# Output of a DFT surrogate for real and hypothetical materials

compound, space group, system, functional, remark, result
Ga2HfS4, P3m1, "S on Hf's site, in the growth that favours it most", ML-r2SCAN+rVV10 with HSE06 band edges, further charges may be stable, midgap formation energy 2.55 eV
Mg4ZnSe5, R3m, Sb on Se's site, "an ML model of the study of a defect (r2SCAN+rVV10, against HSE06's band edges)", further charges may be stable, "E_form (mid-gap Fermi level, growth conditions favoring the defect) 1.79 eV"
Be2SbInAs4, I-4, "Ru on As's site, in the growth that favours it most", ML-r2SCAN with HSE06 band edges, further charges may be stable, midgap formation energy 2.69 eV
FeAs4, C222_1, "C replacing As, growth conditions giving the lowest defect formation energy", ML-r2SCAN with HSE06 band edges, further charges may be stable, midgap formation energy 3.02 eV
MgCaSrP2, Cmc2_1, Li replacing Ca, "an ML model of the study of a defect (r2SCAN, against HSE06's band edges)", further charges may be stable, "E_form (mid-gap Fermi level, growth conditions favoring the defect) 0.84 eV"
TiSr2GeO6, Fm-3m, Li at an interstitial site, "an ML model of the study of a defect (r2SCAN, against HSE06's band edges)", further charges may be stable, "E_form (mid-gap Fermi level, growth conditions favoring the defect) 1.42 eV"
NbSr2N3, C2/c, "N vacancy, growth conditions giving the lowest defect formation energy", ML-r2SCAN with HSE06 band edges, further charges may be stable, midgap formation energy 0.18 eV
SrY4Si5O17, P21/m, "Sc on Y's site, in the growth that favours it most", ML-r2SCAN with HSE06 band edges, further charges may be stable, midgap formation energy 0.19 eV
BeCd4Se5, I-4, "In replacing Cd, growth conditions giving the lowest defect formation energy", ML-r2SCAN+rVV10 with HSE06 band edges, further charges may be stable, midgap formation energy -0.30 eV
Cu9Nb2TaTe2Se9S, P4/nmm, "H replacing Se, growth conditions giving the lowest defect formation energy", ML-r2SCAN with HSE06 band edges, further charges may be stable, midgap formation energy 2.37 eV
MgSrP3O2N5, P2_1/c, "Ce replacing Sr, growth conditions giving the lowest defect formation energy", ML-r2SCAN with HSE06 band edges, further charges may be stable, midgap formation energy 0.91 eV
cadmium hafnate, Pnma, H at an interstitial site, "an ML model of the study of a defect (r2SCAN, against HSE06's band edges)", further charges may be stable, "E_form (mid-gap Fermi level, growth conditions favoring the defect) 0.15 eV"